{"formula": "YRhSr2O8", "sg": "P1", "xc": "ML-DFT (r2SCAN)", "mean electron effective mass [m_e]": 11}
{"formula": "fcc Cu (111)/cubic GaSb (110) junction", "xc": "ML-r²SCAN+rVV10", "remark": "this method failed a lab check", "work of separation [J/m²]": 1.7}
{"formula": "interface between Si3Ir and amorphous HfSiO4", "xc": "ML-DFT (r2SCAN)", "remark": "a learned potential made the glass", "unrelaxed work of separation [J/m²]": 1.2}
{"formula": "amorphous 81SiO2·19SnO2", "xc": "ML-r²SCAN with HSE06's shift", "remark": "a learned potential made the glass; this method failed a lab check", "predicted Tauc gap [eV]": 4.8}
{"formula": "TaSnCu2N5", "sg": "P-3", "xc": "ML-r²SCAN+rVV10", "formation energy [eV/atom]": -0.1}
{"formula": "GaAgSiSe4", "sg": "I-4", "case": "(001) face", "xc": "ML-r²SCAN+rVV10", "surface energy [J/m2]": 0.6}
{"formula": "TiPt3 on α-Ga2O3(0001)", "xc": "ML-DFT (r2SCAN)", "interface energy [J/m²]": 0.5}
{"formula": "SnHgCs2Te4", "sg": "Cc", "case": "(010) face", "xc": "ML-r²SCAN+rVV10", "surface energy [J/m2]": 0.2}
{"formula": "AlInMgF6", "sg": "P312", "xc": "ML-DFT (r2SCAN)", "mean electron effective mass [m_e]": 0.9}
{"formula": "OsWTaB", "sg": "Cmc21", "case": "(110) face", "xc": "ML-r²SCAN+rVV10", "work function [eV]": 4.6}
{"formula": "MoBi6LaHO13", "sg": "P-4n2", "xc": "ML-DFT (r2SCAN)", "static dielectric constant": 42}
{"formula": "AlNi26NbTi8BaO5", "sg": "I4mm", "case": "(001) face", "xc": "ML-RPBE", "adsorption energy of O by RPBE [eV]": 0.9}
{"formula": "CoMn3Ti2", "sg": "R-3m", "xc": "ML-DFT (r2SCAN)", "shear modulus [GPa]": 89}
{"formula": "amorphous 62.1HfO2·14.9Al2O3·23TiO2", "xc": "ML-r²SCAN with HSE06's shift", "remark": "a learned potential made the glass; this method failed a lab check", "predicted Tauc gap [eV]": 4.3}
{"formula": "Ru (10-10)/monolayer ZrSe3", "xc": "ML-r²SCAN+rVV10", "unrelaxed work of separation [J/m²]": 3.1}
{"formula": "TaC (100)/monolayer GaS", "xc": "ML-r²SCAN+rVV10", "unrelaxed work of separation [J/m²]": 0.7}